Estimates from a network trained on simulations

Compound	Symmetry	Theory	Worst-axis resistivity scaling figure of merit ρ_0 × λ [×10⁻¹⁶ Ω m²]
Lu₂Ru intermetallic	Cmcm	ML-r2SCAN meta-GGA	33.4
In₂CrNiPd₂Si₂	P4̄m2	ML-r2SCAN meta-GGA	25.2